{"formula": "VTc(110)/GaP(100) interface, coincidence cell 3", "xc": "ML-r²SCAN+rVV10 with HSE06 band edges", "remark": "this method failed a lab check", "Schottky barrier height for electrons [eV]": 1.54}
{"formula": "Immm V3B4(001) on P-6m2 InSe(0001)", "xc": "ML-r²SCAN+rVV10 with HSE06 band edges", "remark": "this method failed a lab check", "Schottky barrier height for electrons [eV]": 0.46}
{"formula": "ScNi2(111)/Ag2GeS3(100) interface", "xc": "ML-r²SCAN+rVV10 with HSE06 band edges", "remark": "this method failed a lab check", "Schottky barrier height for electrons [eV]": 0.42}
{"formula": "YPd3(100)/Sb2TeSe2(0001) interface", "xc": "ML-r²SCAN+rVV10 with HSE06 band edges", "remark": "this method failed a lab check", "Schottky barrier height for electrons [eV]": -0.05}
{"formula": "Pnma IrSi(010) on P63mc CdSe(11-20)", "xc": "ML-r²SCAN+rVV10 with HSE06 band edges", "remark": "this method failed a lab check", "Schottky barrier height for electrons [eV]": -0.03}
{"formula": "LaSn3(111)/YNbO4(010) interface", "xc": "ML-r²SCAN+rVV10 with HSE06 band edges", "remark": "this method failed a lab check", "Schottky barrier height for electrons [eV]": 0.51}
{"formula": "Mg(0001)/SrSi6N8(010) interface", "xc": "ML-r²SCAN+rVV10 with HSE06 band edges", "remark": "this method failed a lab check", "Schottky barrier height for electrons [eV]": 2.11}
{"formula": "Ni3N(0001)/hexagonal BN(0001) interface", "xc": "ML-r²SCAN+rVV10 with HSE06 band edges", "remark": "this method failed a lab check", "Schottky barrier height for electrons [eV]": 2.98}
{"formula": "VN(100)/BaF2(111) interface", "xc": "ML-r²SCAN+rVV10 with HSE06 band edges", "remark": "this method failed a lab check", "Schottky barrier height for electrons [eV]": 2.34}
{"formula": "Pm-3m ZrIr3(111) on P-3m1 ZrSe2(0001)", "xc": "ML-r²SCAN+rVV10 with HSE06 band edges", "remark": "this method failed a lab check", "Schottky barrier height for electrons [eV]": 0.11}
{"formula": "Cu(100)/Cu3TaS4(100) interface, coincidence cell 2", "xc": "ML-r²SCAN+rVV10 with HSE06 band edges", "remark": "this method failed a lab check", "Schottky barrier height for electrons [eV]": 0.90}
{"formula": "Ru5Si3(110)/ZrSe2(0001) interface", "xc": "ML-r²SCAN+rVV10 with HSE06 band edges", "remark": "this method failed a lab check", "Schottky barrier height for electrons [eV]": 0.16}
{"formula": "LuMg(111)/HfSe2(0001) interface", "xc": "ML-r²SCAN+rVV10 with HSE06 band edges", "remark": "this method failed a lab check", "Schottky barrier height for electrons [eV]": 0.17}
{"formula": "Pm-3m MgAu(110) on R-3m NaN3(11-20), fit 2", "xc": "ML-r²SCAN+rVV10 with HSE06 band edges", "remark": "this method failed a lab check", "Schottky barrier height for electrons [eV]": 1.97}
{"formula": "Zr5Te4(110)/KYS2(10-14) interface", "xc": "ML-r²SCAN+rVV10 with HSE06 band edges", "remark": "this method failed a lab check", "Schottky barrier height for electrons [eV]": 0.70}
{"formula": "In(110)/InNbO4(010) interface", "xc": "ML-r²SCAN+rVV10 with HSE06 band edges", "remark": "this method failed a lab check", "Schottky barrier height for electrons [eV]": 1.18}
{"formula": "LaPd3(110)/MgB7(010) interface", "xc": "ML-r²SCAN+rVV10 with HSE06 band edges", "remark": "this method failed a lab check", "Schottky barrier height for electrons [eV]": 1.22}
{"formula": "Ni3Si(100)/K2Se3(110) interface", "xc": "ML-r²SCAN+rVV10 with HSE06 band edges", "remark": "this method failed a lab check", "Schottky barrier height for electrons [eV]": 0.88}
{"formula": "Pd(100)/BP(110) interface", "xc": "ML-r²SCAN+rVV10 with HSE06 band edges", "remark": "this method failed a lab check", "Schottky barrier height for electrons [eV]": 1.34}
{"formula": "Pnma CoB(001) on Pnma CaZrO3(010), fit 2", "xc": "ML-r²SCAN+rVV10 with HSE06 band edges", "remark": "this method failed a lab check", "Schottky barrier height for electrons [eV]": 2.27}
{"formula": "TaSi2(0001)/cubic C(111) interface, coincidence cell 3", "xc": "ML-r²SCAN+rVV10 with HSE06 band edges", "remark": "this method failed a lab check", "Schottky barrier height for electrons [eV]": 4.33}
{"formula": "Ca(100)/BaMg2P2(0001) interface", "xc": "ML-r²SCAN+rVV10 with HSE06 band edges", "remark": "this method failed a lab check", "Schottky barrier height for electrons [eV]": 0.08}
{"formula": "Ti2AlN(0001)/ZrGeO4(100) (I41/amd) interface", "xc": "ML-r²SCAN+rVV10 with HSE06 band edges", "remark": "this method failed a lab check", "Schottky barrier height for electrons [eV]": 1.14}
{"formula": "TiSi2(111) (Fddd)/MgGeO3(110) interface", "xc": "ML-r²SCAN+rVV10 with HSE06 band edges", "remark": "this method failed a lab check", "Schottky barrier height for electrons [eV]": 0.37}
{"formula": "NiSi2(111)/Ca5P3O12F(0001) interface", "xc": "ML-r²SCAN+rVV10 with HSE06 band edges", "remark": "this method failed a lab check", "Schottky barrier height for electrons [eV]": 3.19}
{"formula": "Ir(100)/CaZnF4(001) interface", "xc": "ML-r²SCAN+rVV10 with HSE06 band edges", "remark": "this method failed a lab check", "Schottky barrier height for electrons [eV]": 2.71}
{"formula": "P63/mmc MnAs(10-10) on P42/mnm Bi2MgO6(100)", "xc": "ML-r²SCAN+rVV10 with HSE06 band edges", "remark": "this method failed a lab check", "Schottky barrier height for electrons [eV]": -0.92}
{"formula": "ZrB2(0001)/SrF2(111) interface", "xc": "ML-r²SCAN+rVV10 with HSE06 band edges", "remark": "this method failed a lab check", "Schottky barrier height for electrons [eV]": 1.92}
{"formula": "Pmmn RuB2(001) on Fm-3m Ba2MgWO6(110)", "xc": "ML-r²SCAN+rVV10 with HSE06 band edges", "remark": "this method failed a lab check", "Schottky barrier height for electrons [eV]": 0.54}
{"formula": "P63/mmc Zr(10-10) on C2/c Ba2ZnO3(001)", "xc": "ML-r²SCAN+rVV10 with HSE06 band edges", "remark": "this method failed a lab check", "Schottky barrier height for electrons [eV]": 0.66}
{"formula": "YP(100)/ZnSnAs2(100) interface", "xc": "ML-r²SCAN+rVV10 with HSE06 band edges", "remark": "this method failed a lab check", "Schottky barrier height for electrons [eV]": 0.46}
{"formula": "TiW(100) [bcc (100)]/SrIn2O4(101) interface, coincidence cell 4", "xc": "ML-r²SCAN+rVV10 with HSE06 band edges", "remark": "this method failed a lab check", "Schottky barrier height for electrons [eV]": -0.21}